{"formula": "Co2CuSnGe", "sg": "Pmma", "xc": "ML-r2SCAN+rVV10", "formation energy [eV/atom]": 0.00}
{"formula": "La3CuN2Te2", "sg": "Fdd2", "case": "(010) surface", "xc": "ML-DFT (r2SCAN)", "surface energy [J/m2]": 0.73}
{"formula": "amorphous La0.6Ca0.4O0.79N0.34 on GaN", "xc": "ML-r2SCAN with hybrid band edges", "remark": "a learned potential made the glass; this method failed a lab check", "electron barrier [eV]": 0.36}
{"formula": "W3Sb on amorphous HfO2 with 4.5 O/nm² between them", "xc": "ML-DFT (r2SCAN)", "remark": "a learned potential made the glass", "unrelaxed work of separation [J/m²]": 2.06}
{"formula": "orthorhombic La3Nb8AlP3", "sg": "Pmm2", "xc": "ML-DFT (r2SCAN)", "formation energy [eV/atom]": -0.61}
{"formula": "BaFe(PO4)F2", "sg": "P21/c", "case": "(010) surface, from the bulk band edges", "xc": "ML-r2SCAN+U", "ionization energy [eV]": 6.21}
{"formula": "valentinite-structured Sb2O3(100) covered by Cu(111)", "xc": "ML-r2SCAN+rVV10 with HSE06 band edges", "electron barrier [eV]": 1.13}
{"formula": "monoclinic Li3Zn2SbO6", "sg": "C2/m", "case": "aluminum-for-zinc substitution", "xc": "ML-DD-RSH-CAM", "remark": "further charges may be stable", "transition level above valence band (+1/0) [eV]": 5.90}
{"formula": "crystalline TiZr/a-HfO2 gate stack, with 2 interfacial O atoms per nm²", "xc": "ML-DFT (r2SCAN)", "remark": "a learned potential made the glass", "unrelaxed work of separation [J/m²]": 4.06}
{"formula": "Ca8Zr7Zn16Ag32Au", "sg": "P1", "xc": "ML-DFT (r2SCAN)", "formation energy [eV/atom]": -0.19}
{"formula": "Al0.0625Ga0.9375As0.5Sb0.5–In0.5Al0.4375Ga0.0625As heterointerface on a (001) GaAs substrate", "xc": "ML-HSE06+SOC", "remark": "this method failed a lab check", "electron barrier from the first layer into the second [eV]": -0.20}
{"formula": "Ni(111) on VN(001) (rock salt structure)", "xc": "ML-r2SCAN+rVV10", "remark": "this method failed a lab check", "work of separation [J/m²]": 2.58}
{"formula": "monoclinic Rh2Ca(SeO4)2·6H2O(100) surface", "sg": "P21/c", "xc": "ML-DFT (r2SCAN)", "surface energy [J/m2]": 0.29}
{"formula": "cubic In32P31O(210) surface", "sg": "P-43m", "xc": "ML-r2SCAN+rVV10", "work function [eV]": 4.72}
{"formula": "CeFe4V8", "sg": "I4/mmm", "case": "(100) surface", "xc": "an ML model of the study of adsorption in HSE06+D4 (starting from r2SCAN's structures)", "adsorption energy of H2O by HSE06+D4 [eV]": -1.05}
{"formula": "Sr2GdAg12Au3O14", "sg": "R3", "xc": "ML-hybrid DFT (HSE06)", "electronic permittivity": 5.53}